formula & space group & theory & mass density [g cm⁻³] \\
\hline
tetragonal Ge9CO20 & I-4, tetragonal & ML-PBE0 & 3.96 \\
orthorhombic ordered ZnI2.5Cl0.5 & Pmma, orthorhombic & ML-optB86b-vdW & 4.35 \\
Ba2Pd6AsB & R-3m & ML-r²SCAN & 8.33 \\
trigonal CsIn15O6Cl12 & P-31m, trigonal & ML-r²SCAN & 4.24 \\
orthorhombic ThPt2Ge & Pnma, orthorhombic & ML-r²SCAN & 14.6 \\
Rh3Ir4 & I4/mmm & ML-r²SCAN & 18.2 \\
orthorhombic Hf3P4 & Pnma, orthorhombic & ML-r²SCAN+rVV10 & 8.66 \\
rhombohedral MnZnNi3O8 & R-3m, rhombohedral & ML-r²SCAN+U & 5.31 \\
triclinic PdSeBr2 & P-1, triclinic & ML-r²SCAN+rVV10 & 5.58 \\
orthorhombic ordered ScIn0.25Al0.75 & Imm2, orthorhombic & ML-r²SCAN & 3.70 \\
monoclinic CuW3O8 & C2/c, monoclinic & ML-r²SCANh & 9.03 \\
Nb5Mn10AlB4 & P4/m & ML-r²SCAN & 7.51 \\